{"compound": "triclinic C20H18I4N4O2", "space_group": "P-1, #2", "method": "ML-r2SCAN+rVV10 and r2SCAN", "Frohlich constant for electrons": 2.51}
{"compound": "trigonal BiGaO6Te", "space_group": "P-31c, #163", "method": "ML-DFT (r2SCAN)", "Frohlich constant for electrons": 2.04}
{"compound": "Zn2GeSiP4", "space_group": "I-4", "method": "ML-r2SCAN+rVV10 and r2SCAN", "Frohlich constant for electrons": 0.159}
{"compound": "CsCuS", "space_group": "Cmcm", "method": "ML-r2SCAN+rVV10 and r2SCAN", "Frohlich constant for electrons": 2.43}
{"compound": "hexagonal BFSe3SrZn", "space_group": "P-6, #174", "method": "ML-DFT (r2SCAN)", "Frohlich constant for electrons": 1.63}
{"compound": "hexagonal FeO2Tl", "space_group": "P63/mmc, #194", "method": "ML-DFT (r2SCAN)", "Frohlich constant for electrons": 1.32}
{"compound": "orthorhombic InO4SnY", "space_group": "Cmcm, #63", "method": "ML-DFT (r2SCAN)", "Frohlich constant for electrons": 1.65}
{"compound": "Li11LaSc14Cl2O27", "space_group": "F23", "method": "ML-DFT (r2SCAN)", "Frohlich constant for electrons": 4.1}
{"compound": "monoclinic CrCs2O2S2", "space_group": "P21/c, #14", "method": "ML-r2SCAN+rVV10 and r2SCAN", "Frohlich constant for electrons": 8.8}
{"compound": "trigonal AgSe2Y", "space_group": "P-3m1, #164", "method": "ML-DFT (r2SCAN)", "Frohlich constant for electrons": 1.21}
{"compound": "tetragonal Cd2Cl7Tl3", "space_group": "I4/mmm, #139", "method": "ML-r2SCAN+rVV10 and r2SCAN", "Frohlich constant for electrons": 4.8}
{"compound": "tetragonal ordered Hg0.5Cd0.5Te", "space_group": "P-4m2, #115", "method": "ML-r2SCAN+rVV10 and r2SCAN", "Frohlich constant for electrons": 0.175}
{"compound": "triclinic Ca2Hf9O31Sr2W3", "space_group": "P-1, #2", "method": "ML-DFT (r2SCAN)", "Frohlich constant for electrons": 7.0}
{"compound": "monoclinic AuPO4 (gold(III) phosphate)", "space_group": "C2/c, #15", "method": "ML-DFT (r2SCAN)", "Frohlich constant for electrons": 2.55}
{"compound": "orthorhombic Ca6MgP4Sb2Sr2", "space_group": "Ibam, #72", "method": "ML-r2SCAN+rVV10 and r2SCAN", "Frohlich constant for electrons": 1.20}
{"compound": "tetragonal As2OSr4", "space_group": "I4/mmm, #139", "method": "ML-DFT (r2SCAN)", "Frohlich constant for electrons": 1.53}
{"compound": "orthorhombic As6Ba4Hg6O3Sr2", "space_group": "Cmmm, #65", "method": "ML-r2SCAN+rVV10 and r2SCAN", "Frohlich constant for electrons": 0.66}
{"compound": "orthorhombic Cs3NaO8SeTe", "space_group": "Amm2, #38", "method": "ML-DFT (r2SCAN)", "Frohlich constant for electrons": 4.2}
{"compound": "cubic RbZnF3 (rubidium zinc fluoride)", "space_group": "Pm-3m, #221", "method": "ML-DFT (r2SCAN)", "Frohlich constant for electrons": 3.29}
{"compound": "orthorhombic La6O4S3Se2", "space_group": "Pnma, #62", "method": "ML-r2SCAN+rVV10 and r2SCAN", "Frohlich constant for electrons": 2.33}
{"compound": "monoclinic Ba3Fe2S4", "space_group": "C2/c, #15", "method": "ML-r2SCAN+rVV10 and r2SCAN", "Frohlich constant for electrons": 2.23}
{"compound": "monoclinic K2GeO3 (potassium metagermanate)", "space_group": "C2/c, #15", "method": "ML-DFT (r2SCAN)", "Frohlich constant for electrons": 3.18}
{"compound": "triclinic C2H5RbN3O3PSe2", "space_group": "P-1, #2", "method": "ML-r2SCAN+rVV10 and r2SCAN", "Frohlich constant for electrons": 5.5}
{"compound": "CaZnHf2O6", "space_group": "R-3", "method": "ML-DFT (r2SCAN)", "Frohlich constant for electrons": 2.21}